Estimates, from a fitted model

ML-estimated band gap energy [eV]:
C₀.₉₇B₀.₀₃ = 3.87
KH3S2O6 = 6.60
MnP₃ = 0.35
DyTlSe2 = 1.49
CoOSeZn (Cmcm, orthorhombic) = 1.77
CaO0.95S0.05 = 6.22
Sr₂Nb₃BiN₂O₈ = 2.13
Cu2TeSnSe2 = 0.66
Pnma Sr0.9Ca0.1H2 = 3.83
Cd(NbO₃)₂ (P4₂/mnm, tetragonal) = 3.61
SnTe0.9Cl0.1 = 0.37
BaAlCu₃Rh₇Se₁₆ = 0.45
Fm-3m Cs2SnBr2Cl4 = 3.82
GeS₃Sr = 3.04
Na₃Sc₁.₈Tb₀.₂B₃O₉ = 5.34
K₂PdBr₂.₈Cl₁.₂ (P4/mmm, tetragonal) = 1.70
Cu0.15Li1.85CdSnS4 = 2.39
Al1.42Sb0.58Te0.03 = 0.98
Ca2GaN2F = 3.48
SbPS = 1.54
Mg₀.₃Fe₀.₇CO₃ = 3.50
NbFeSi2O8 = 2.80
MnW2(SN)2 = 1.37
Cd₀.₀₃In₀.₉₇Te₀.₀₆As₀.₉₄ = 0.56
Ag₂HgGeSe₄ = 0.95
CuSiNiO₄ (Fd3̄m, cubic) = 2.89
NaFe3H4O7 = 2.25
LiBr0.08F0.92 = 10.35
Sr4ZrCo2RhO8 = 1.74
In₀.₉Zn₀.₁N = 1.13
K₀.₁Cs₀.₉Cl (Fm3̄m, cubic) = 7.99
ordered GaCl₀.₅Br₀.₅O = 4.44